Surrogate-model predictions

* monoclinic HfO2, complex of Nb at a Hf site and Ta replacing a Hf atom: ML-predicted HSE06 binding energy (positive if they attract) (Nb_Hf(+1) + Ta_Hf(+1) → Nb_Hf–Ta_Hf(+2)) -0.15 eV
* 4H-SiC [P63mc], Te on the Si sublattice directly beside Cl on the C sublattice: ML-HSE06 binding energy (positive if they attract) (Cl_C(+1) + Te_Si(+2) → Cl_C–Te_Si(+3)) 0.44 eV